CoSi2(111) contact to GeSe monolayer | ML-r2SCAN+rVV10 with HSE06 band edges (remark: this method failed a lab check) | n-type Schottky barrier: 1.2 eV